Surrogate-model predictions

- 4H-SiC (#186), substitutional copper impurity at the silicon site neighboring a silicon vacancy defect (CuSi–VSi): ML-estimated HSE binding energy Eb (isolated defects minus complex) for (Cu_Si–Vac_Si)′ from Cu_Si′ + Vac_Si^{×} 0.73 eV